Surrogate-model predictions

monoclinic HfO2, V_O-N_i complex | estimated HSE06 | binding energy (positive if they attract) (Fermi level at the host's own trapped hole's level) -0.52 eV
wurtzite BeO, single La atom replacing Be and Li occupying one Be site side by side | ML-predicted HSE06 | energy lowering upon pairing, La_Be(+2) + Li_Be(0) → La_Be–Li_Be(+2) 0.66 eV